Rough figures, taken from calculations and perturbed at random

formula	case	theory	(+2/+3) level relative to the valence band maximum [eV]
alpha-Al2O3	Si–C defect pair (Si_Al–C_Al)	approximate HSE06	-0.42